# ML estimates for possibly hypothetical materials

Within ML-r2SCAN+U, B2 Ni1 O16 S4 (C2/c, no. 15) is found to have a Debye temperature of 454 K.